Q: What does ML-DFT (r2SCAN) give for a (411)-oriented surface of tetragonal SrAuF4 in I4/mcm, no. 140?
A: The surface energy is 0.49 J/m2.

Q: What does ML-r2SCAN+rVV10 give for monoclinic Bi2Cd2O5 in P21/c, no. 14?
A: The formation energy is -1.29 eV/atom.

Task: estimate the ML-r2SCAN+rVV10 with HSE06 band edges result for Im-3m Fe(111)/Fm-3m CaF2(111) (remark: this method failed a lab check).
Answer: electron barrier 2.74 eV

Task: estimate the ML-DFT (r2SCAN) result for monoclinic Pd8AuIn2 in C2/m, no. 12.
Answer: bulk modulus 162 GPa

Q: What does ML-DFT (r2SCAN) give for tetragonal Al8Zn12Cu20Si5 in P-4m2, no. 115?
A: The plasma frequency is 5.47 eV.

Task: estimate the ML-r2SCAN with HSE06's shift result for glassy Ta2O5-GeO2-TiO2 (33.6 mol% GeO2 and 13.7 mol% TiO2, balance Ta2O5) (remark: a learned potential made the glass; this method failed a lab check).
Answer: estimated Tauc gap 4.65 eV

Q: What does ML-hybrid DFT (HSE06) give for the (010) surface of MnMoO4 in Cmcm (from the bulk band edges)?
A: The ionization potential is 8.08 eV.

Q: What does ML-r2SCAN+rVV10 give for Ag(111) deposited on WSi-terminated W5Si3(110) (remark: this method failed a lab check)?
A: The work of separation is 2.73 J/m².

Q: What does ML-DFT (r2SCAN) give for Ba5Sr8MgZn2Ru in P4mm?
A: The shear modulus is 8.9 GPa.

Task: estimate the ML-DFT (r2SCAN) result for orthorhombic ScWB4 in Pbam, no. 55.
Answer: static dielectric constant 35.6

Task: estimate the ML-DFT (r2SCAN) result for tetragonal Te8PdTi2 in I-4, no. 82.
Answer: shear modulus 14.1 GPa

Q: What does ML-DFT (r2SCAN) give for trigonal FrRb2H3 in P-3m1, no. 164?
A: The shear modulus is 7.8 GPa.